# Machine-learning estimates for possibly hypothetical materials

[ML-r2SCAN+rVV10] amorphous Ta87Ga9Te4 oxide (remark: a learned potential made the glass): density = 7.20 g/cm³